Machine-learning estimates, not calculations

Calculations on tungsten at a gallium site beside germanium at an indium site in InGaZnO4 (P2/m) (an ordered alloy) with ML-estimated HSE06 (remark: shallow levels aren't counted) yield an energy of the +4/+3 transition above the valence band top of 1.82 eV.